These calculated values have been blurred a little, so none is exact.

The ideal work of separation for Cr(110) on a CaMoO4(112) substrate (remark: this method failed a lab check: a work of adhesion's change between two substrates), according to approximate r²SCAN+rVV10, is 1.94 J/m².
What does approximate r²SCAN+rVV10 give for the ideal work of separation of Fm-3m BaO(100) on P-3m1 La2O2S(01-11)? 0.21 J/m².
For Ag(001) on a B-terminated ScB2(11−21) substrate, the approximate r²SCAN+rVV10 ideal work of separation is 2.04 J/m².
The approximate r²SCAN+rVV10 number for the W_sep of bilayer GeP is about 0.14 J/m².
At the approximate r²SCAN+rVV10 level, the ideal work of separation for the Nb(100)/BaTiF6(10-10) interface (remark: this method failed a lab check: work of separation) is 1.11 J/m².
Going by approximate r²SCAN+rVV10, the ideal work of separation for the TaN(10-11) (P-62m)/cubic HfO2(110) interface (remark: this method failed a lab check: work of separation) should be about 1.90 J/m².
Using approximate r²SCAN+rVV10, we find that the ideal work of separation for the Se(10-10)/LiZnN(110) interface is 1.3 J/m².
We report the approximate r²SCAN+rVV10 ideal work of separation for the TiPtGe(110)/MgTe2O5(001) interface as about 2.1 J/m².
